Machine-learning estimates, not calculations

- IrO2 (101) [P42/mnm] grown on MgPd (110) [Pm-3m]: ML-predicted r²SCAN+rVV10 work of interfacial separation 2.81 J m-2
- SiC (110) [F-43m] grown on HfS3 (001) [P21/m]: ML-predicted r²SCAN+rVV10 work of interfacial separation 0.79 J m-2
- C2/m CuAl(10-1) on P6/mmm YCo5(0001): ML-predicted r²SCAN+rVV10 work of interfacial separation 3.87 J m-2
- VNi3 (101) [I4/mmm] grown on FeRh (100) [Pm-3m]: ML-predicted r²SCAN+rVV10 work of interfacial separation 4.91 J m-2
- CdGeAs2 (100) [I-42d] grown on Ba2SnO4 (001) [I4/mmm]: ML-predicted r²SCAN+rVV10 work of interfacial separation 0.83 J m-2
- Os (0001) on a rock salt-type LiCl (110) substrate: ML-predicted r²SCAN+rVV10 (remark: this method failed a lab check: a work of adhesion's change between two substrates) work of separation (WoS) 0.66 J m-2
- Na (111) [Im-3m] grown on Sc2C (0001) [P-3m1]: ML-predicted r²SCAN+rVV10 work of interfacial separation 1.08 J m-2
- BaAg5 (0001) [P6/mmm] grown on Al (110) [Fm-3m]: ML-predicted r²SCAN+rVV10 work of interfacial separation 1.84 J m-2